Within ML-r2SCAN shifted to the HSE06 gap, Cs4Br3F3 (C2/c) is found to have a predicted absorption threshold measured from the band-gap energy of 0.082 eV.
Within ML-r2SCAN+rVV10 shifted to the HSE06 gap, Cs2N3I (P4/mbm) is found to have a predicted absorption threshold measured from the band-gap energy of 0.232 eV.
MgGd2BaO5 (P-1) was studied in ML-r2SCAN shifted to the HSE06 gap, where its predicted absorption threshold measured from the band-gap energy equals 0.449 eV.
Within ML-r2SCAN shifted to the HSE06 gap + SOC, KLiPoCl6 (Cc) is found to have a predicted absorption threshold measured from the band-gap energy of 0.025 eV.
WBe15S16 (I-43m) was studied in ML-r2SCAN+rVV10 shifted to the HSE06 gap, where its predicted absorption threshold measured from the band-gap energy equals 0.369 eV.
Within ML-r2SCAN+U shifted to the HSE06 gap, Ti2O3F2 (Cmmm) is found to have a predicted absorption threshold measured from the band-gap energy of 0.272 eV.
Mo3S4Se2 (P-6m2) was studied in ML-r2SCAN+rVV10 shifted to the HSE06 gap, where its predicted absorption threshold measured from the band-gap energy equals 0.804 eV.
Within ML-r2SCAN shifted to the HSE06 gap, K3YbGa2O6 (Pnnm) is found to have a predicted absorption threshold measured from the band-gap energy of 0.075 eV.
Within ML-r2SCAN+rVV10 shifted to the HSE06 gap, NaF2 (I4/mmm) is found to have a predicted absorption threshold measured from the band-gap energy of 0.080 eV.
ReK2I5Br (I4mm) was studied in ML-r2SCAN+rVV10 shifted to the HSE06 gap, where its predicted absorption threshold measured from the band-gap energy equals 0.362 eV.
Within ML-r2SCAN+U shifted to the HSE06 gap, Cr3Gd2O12 (P-1) is found to have a predicted absorption threshold measured from the band-gap energy of 0.065 eV.
Within ML-r2SCAN shifted to the HSE06 gap + SOC, Al2LiKCl8 (R-3) is found to have a predicted absorption threshold measured from the band-gap energy of 0.186 eV.
ZnMgGe2Te2S4 (P-1) was studied in ML-r2SCAN+rVV10 shifted to the HSE06 gap, where its predicted absorption threshold measured from the band-gap energy equals 0.309 eV.
AgTbCdTe3 (Cmcm) was studied in ML-r2SCAN+rVV10 shifted to the HSE06 gap (remark: 4f levels left out), where its predicted absorption threshold measured from the band-gap energy equals 0.315 eV.
Within ML-r2SCAN+rVV10 shifted to the HSE06 gap, HoNaTe2 (P-421m) (remark: 4f levels left out) is found to have a predicted absorption threshold measured from the band-gap energy of 0.634 eV.
KSeH (Ama2) was studied in ML-r2SCAN shifted to the HSE06 gap, where its predicted absorption threshold measured from the band-gap energy equals 0.078 eV.